Learned estimates of DFT results for real and hypothetical materials (not simulated directly).

Calculations on interstitial lithium in yttrium molybdenum nitride (YMoN3) (Cc) with ML-r2SCAN with HSE06 band edges (remark: further charges may be stable) yield a transition level ε(+/0) measured from the VBM of 2.39 eV.
With ML-r²SCAN, we obtain for non-crystalline Si18.7Al14.6La7.3O38N21.4 (remark: a learned potential made the glass) an energy of formation of -2.43 eV/atom.
With ML-r²SCAN, we obtain for intermetallic HfZrMn2Fe2 (I-4m2) a formation energy per atom of -0.06 eV/atom.
With ML-r2SCAN+rVV10, we obtain for calcium chromium selenide (CaCrSe2) (P4/nmm) an ωp of 1.13 eV.
With ML-r²SCAN, we obtain for the Al–Au exchange defect in intermetallic VAuAl (P63/mmc) (charge: 0) an energy cost of swapping two nearby atoms of 0.85 eV.
Calculations on Zn3Ta3Mg4Ge3O17 (P21/c) with ML-r2SCANh (remark: without LO-TO splitting) yield a highest-frequency Γ mode without LO–TO splitting of 833 cm-1.
Calculations on Y2AgAl3 (R-3m) with ML-r²SCAN yield a bulk resistivity at room temperature of 23.0 uOhm cm.
Calculations on the (001) surface plane of intermetallic NiPt2 (Immm) with an ML model of the study of adsorption in HSE06+D4 (starting from r2SCAN's structures) yield a H* adsorption energy ΔE_ads (hybrid DFT, HSE06+D4) of -0.60 eV.
Calculations on CsK7Rb4Ag4O8 (Pnnm) with ML-r²SCAN yield an electronic contribution to the dielectric constant from r2SCAN of 3.26.
Calculations on the (110) surface of MnO2 (C2/m) (from the bulk band edges) with ML-HSE06 yield an ionisation energy of 8.70 eV.
With ML-LDA, we obtain for a neutral zinc vacancy in intermetallic VZn2 (Immm) (Zn-rich) an E_f of 1.59 eV.
Calculations on the (331) surface plane of gallium antimonide (GaSb) (F-43m) (from the bulk band edges) with ML-HSE06 yield an ionisation energy of 4.66 eV.